Machine-learning estimates, not calculations

When TiGa3(112) deposited on FeNi3(110) is calculated with surrogate r²SCAN+rVV10, the work of interfacial separation is 4.24 J/m^2.
When TlBr(100) deposited on Zr3GeO8(001) is calculated with surrogate r²SCAN+rVV10, the work of interfacial separation is 0.23 J/m^2.